| Compound | Symmetry | System | Method | Ionisation energy [eV] |
|---|---|---|---|---|
| LuMg2SbO6(02-21) | R-3, rhombohedral | from the bulk band edges | ML-hybrid DFT (HSE06) | 7.4 |